Estimates for ideal, clean interfaces

At the ML-r2SCAN+rVV10 level, a hexagonal VP(10-10)/orthorhombic NiSi(111) stack shows a W_sep of 2.73 J/m2.
At the ML-r2SCAN+rVV10 level, a tetragonal ZrH2(101)/cubic Co2MnAl(100) stack shows a W_sep of 3.1 J/m2.
According to ML-r2SCAN+rVV10, C2/m BiSe2(100) on I-42d CuGaTe2(110) has a W_sep of 0.72 J/m2.
At the ML-r2SCAN+rVV10 level, the Ni(001)/anti-CdI2-type Ta2C(01−12) interface (remark: this method has passed no lab check, and failed one on pairs that react) shows a W_sep of 4.39 J/m2.